ML estimates for possibly hypothetical materials (not first-principles results)

[ML-r2SCAN+rVV10] SnCu4CdCaAs4 (Pmma): predicted band gap = 0.00 eV